Surrogate-model predictions

Task: estimate the surrogate r2SCAN result for In migration by the interstitial mechanism in LaAlO3 (R-3c) (rhombohedral, charge +3).
Answer: migration energy 1.5 eV

Task: estimate the estimated HSE06 result for the +2 state of O_As with a neighbouring V_As in zinc-blende GaAs.
Answer: long-range migration barrier 2.49 eV

Task: estimate the ML-estimated r2SCAN result for boron migration by the interstitial mechanism in Cu2O (Pn-3m) (cuprite, charge -1).
Answer: diffusion barrier 1.21 eV

Task: estimate the ML-estimated r2SCAN result for Ru atom at an interstitial site in charge state 0 in WSe2 (bulk 2H).
Answer: kinetic barrier to long-range diffusion 1.46 eV

Q: What does ML-estimated HSE06 give for the 0 state of C-site Sn with an adjacent C vacancy in SiC (P63mc) (4H)?
A: The activation energy for migration is 5.79 eV.

Q: What does estimated HSE06 give for diffusing Sc interstitials carrying total charge +3 in HfO2 (monoclinic)?
A: The migration barrier is 2.41 eV.

Task: estimate the ML-predicted HSE06 result for the -2 state of Zn-site Zr with an adjacent Zn vacancy in ZnO (P63mc) (wurtzite).
Answer: migration energy 1.47 eV

Q: What does ML-estimated HSE06 give for interstitially diffusing Sn with charge 0 in WS2 (P63/mmc) (bulk 2H)?
A: The kinetic barrier to long-range diffusion is 1.08 eV.

Q: What does ML-r2SCAN give for the interstitial P atom, q = -1 in tetragonal SrTiO3?
A: The migration energy is 1.31 eV.

Q: What does surrogate HSE06 give for Co atom at an interstitial site in charge state +1 in TiO2 (I41/amd) (anatase)?
A: The activation energy for migration is 0.86 eV.

Task: estimate the ML-predicted r2SCAN result for Mg in interstitial configuration in the 0 charge state in Ge (Fd-3m) (diamond-cubic).
Answer: migration enthalpy 1.09 eV

Task: estimate the ML-predicted r2SCAN result for P_N–V_N pair carrying total charge +3 in β-Si3N4.
Answer: migration barrier 3.73 eV

Task: estimate the surrogate r2SCAN result for vacancy-mediated Cu_Zr (V_Zr partner) in the -6 charge state in ZrO2 (P21/c) (monoclinic).
Answer: energy barrier for diffusion (excluding formation) 2.24 eV

Task: estimate the ML-estimated r2SCAN result for the +2 state of Ag_i in MgO (rock-salt).
Answer: migration enthalpy 0.66 eV

Q: What does surrogate r2SCAN give for substitutional As on the O sublattice diffusing with a O vacancy, q = +3 in rhombohedral LiTaO3?
A: The migration barrier is 2.2 eV.

Task: estimate the estimated r2SCAN result for He in interstitial configuration in the +2 charge state in Ga2O3 (β-phase).
Answer: activation energy for migration 0.88 eV

Q: What does surrogate r2SCAN give for Cl on Ti moving with a neighbouring V_Ti in Ti (P63/mmc) (hcp)?
A: The migration barrier is 1.11 eV.

Q: What does estimated r2SCAN give for the +2 state of C on the Te site paired with a Te vacancy in zinc-blende CdTe?
A: The diffusion barrier is 1.39 eV.

Task: estimate the estimated HSE06 result for Co(i) in charge state 0 in BN (zinc-blende).
Answer: migration barrier 0.71 eV

Q: What does ML-estimated r2SCAN give for diffusing Be interstitials in charge state +2 in rhombohedral YOF?
A: The diffusion barrier is 1.13 eV.

Task: estimate the surrogate r2SCAN result for interstitially diffusing In in charge state +1 in garnet Y3Al5O12.
Answer: long-range migration barrier 0.71 eV

Task: estimate the ML-r2SCAN result for the +1 state of diffusing Fe interstitials in Sc2O3 (bixbyite).
Answer: hopping barrier for long-range diffusion 1.04 eV

Task: estimate the estimated r2SCAN result for C substituting O and migrating via a O vacancy with charge -2 in litharge-type SnO.
Answer: migration enthalpy 2.04 eV

Q: What does ML-r2SCAN give for Cr in interstitial configuration in the +2 charge state in C (diamond-cubic)?
A: The hopping barrier for long-range diffusion is 2.58 eV.

Task: estimate the surrogate r2SCAN result for Mo_Ga–V_Ga pair with charge -1 in zinc-blende GaSb.
Answer: rate-limiting migration barrier 1.67 eV

Task: estimate the ML-hybrid DFT (HSE06) result for diffusion of interstitial vanadium in diamond-cubic Si (Fd3̄m) (3+ charge state).
Answer: migration barrier 1.33 eV

Q: What does estimated r2SCAN give for La_Al bound to a nearest-neighbour Al vacancy carrying total charge -3 in AlAs (zinc-blende)?
A: The rate-limiting migration barrier is 2.39 eV.

Task: estimate the ML-r2SCAN result for Ge in interstitial configuration in the 0 charge state in ZnS (F-43m) (zinc-blende).
Answer: long-range migration barrier 0.71 eV